Surrogate-model predictions for possibly hypothetical materials (not calculations)

[ML-r2SCAN meta-GGA] triclinic CoMo2SeS3 (space group P-1, triclinic): C13 = 47 GPa
[ML-r2SCAN+rVV10] trigonal Ti3Te7 (space group P-3, trigonal): C13 = 16 GPa
[ML-r2SCAN meta-GGA] orthorhombic Sc5TiIn6 (space group Immm, orthorhombic): C13 = 47 GPa
[ML-r2SCAN+rVV10] trigonal MnTi2Te6 (space group P-3m1, trigonal): C13 = 17 GPa
[ML-r2SCAN meta-GGA] monoclinic Y3Fe5Ge6B4 (space group C2/m, monoclinic): C13 = 53 GPa
[ML-r2SCAN meta-GGA] ScInTe3 (space group Cmc21): C13 = 17 GPa
[ML-r2SCAN meta-GGA] monoclinic Nb2W3Mo2 (space group C2/m, monoclinic): C13 = 182 GPa
[ML-r2SCAN+rVV10 and r2SCAN] rhombohedral BAlSb2 (space group R3m, rhombohedral): C13 = 35 GPa
[ML-r2SCAN meta-GGA] orthorhombic PdFe6Ru5 (space group Immm, orthorhombic): C13 = 161 GPa
[ML-r2SCAN meta-GGA] tetragonal HfCuSi (space group I4/mmm, tetragonal): C13 = 82 GPa
[ML-r2SCAN+U] triclinic MgTi2Ga3Po2O12 (space group P-1, triclinic): C13 = 75 GPa
[ML-r2SCAN meta-GGA] SrCa2Y5Al3 (space group P63/mcm): C13 = 20 GPa
[ML-r2SCAN+rVV10] Rb2NaNbTe4 (space group I-42m): C13 = 11 GPa
[ML-r2SCAN meta-GGA] Mg6MnO4F7 (space group P2): C13 = 82 GPa
[ML-r2SCAN meta-GGA] Sc2RhZn (space group P4/mmm): C13 = 84 GPa
[ML-r2SCAN meta-GGA] orthorhombic VLa12Sn3 (space group Pmmm, orthorhombic): C13 = 25 GPa